Estimated by a model fitted to DFT

With surrogate r2SCAN+rVV10, we obtain for cubic aluminum arsenide (111)A/rhombohedral NaTmS2(0001) a work of separation of 0.78 J m-2. With surrogate r2SCAN+rVV10, we obtain for orthorhombic cobalt monoboride (210)/cubic cadmium sulfide (110) (remark: this method failed a lab check: work of separation) a work of separation of 1.21 J m-2. With surrogate r2SCAN+rVV10, we obtain for cubic Mo3Ge(111)/zircon-type gadolinium vanadate (100) (remark: this method failed a lab check: work of separation) a work of separation of 1.73 J m-2. With surrogate r2SCAN+rVV10, we obtain for trigonal Sb2Te(0001)/tetragonal Pd4Se(001) a work of separation of 2.25 J m-2. Calculations on Fm-3m CoSi2(110) on Fd-3m LuIr2(100) with surrogate r2SCAN+rVV10 yield a work of separation of 3.81 J m-2. Calculations on Y(0001) on SnO2(110) (rutile structure) with surrogate r2SCAN+rVV10 (remark: this method failed a lab check: a work of adhesion's change between two substrates) yield a work of separation of 5.73 J m-2. Calculations on skutterudite cobalt triantimonide (110)/tetragonal zinc germanium phosphide (110) with surrogate r2SCAN+rVV10 yield a work of separation of 1.17 J m-2. Calculations on hexagonal cadmium(10-10)/fcc gold(111) with surrogate r2SCAN+rVV10 yield a work of separation of 1.93 J m-2. Calculations on Im-3m Fe(111) on Im-3m Na(110) with surrogate r2SCAN+rVV10 yield a work of separation of 1.22 J m-2. With surrogate r2SCAN+rVV10, we obtain for Pm-3m Ba3SnO(100) on I4/mmm MoSi2(110) a work of separation of 1.72 J m-2. Calculations on cubic LaPt2(110)/monoclinic Y2MoO6(010) with surrogate r2SCAN+rVV10 (remark: this method failed a lab check: work of separation) yield a work of separation of 2.06 J m-2. With surrogate r2SCAN+rVV10, we obtain for cubic tantalum carbide (100)/zinc-blende zinc telluride (100) (remark: this method failed a lab check: work of separation) a work of separation of 1.01 J m-2.